Values estimated by a neural network for known or invented materials (not first-principles results).

Calculations on monoclinic Ba₉AlBi₂SbP₄ (space group Cc) with ML-r2SCAN+rVV10 yield a hole effective mass of 1.63 m_e. Calculations on monoclinic Cs₃K₂HgH₁₂Rh (space group C2/c) with ML-r²SCAN yield a hole effective mass of 5.9 m_e. Calculations on cubic CdFeTcI₆Br₂ (space group F4̄3m) with ML-r2SCAN+U+rVV10 yield a hole effective mass of 2.03 m_e. Calculations on YMg3N3 (space group R3m) with ML-r²SCAN yield a hole effective mass of 1.34 m_e. Calculations on trigonal dysprosium bismuth oxide (DyBi₅O₉) (space group P3c1) with ML-HSE06 with spin-orbit coupling where it matters, averaged at 300 K yield a direction-averaged hole mass from HSE06 of 2.72 m_e. With ML-r2SCAN+rVV10, we obtain for orthorhombic Li₂ThAg₄Pt₂Cl₁₈ (space group Pma2) a hole effective mass of 3.13 m_e. Calculations on tetragonal Rb₂CaBr₂F₂ (space group I4/mmm) with ML-HSE06 with spin-orbit coupling where it matters, averaged at 300 K, over all directions yield a direction-averaged hole mass from HSE06 of 3.23 m_e. Calculations on Sr3CdSb2O (space group P-1) with ML-r2SCAN+rVV10 yield a hole effective mass of 0.43 m_e.